# Learned estimates of DFT results for possibly hypothetical materials

ML-r²SCAN with HSE06 band edges predicts that GaAs(100) contacted by Cu3Se2 (remark: this method failed a lab check) has an n-type Schottky barrier height of 0.88 eV.
ML-r²SCAN predicts that BaPScSe3(001) surface (Cmcm) (from the bulk band edges) has an E_vac − E_VBM of 4.44 eV.